GaY3As4 (space group Pmn21), As on Y's site, in the growth that favours it most | ML-r2SCAN with HSE06 band edges (remark: further charges may be stable) | ΔHf (EF = E_VBM + Eg/2): 1.93 eV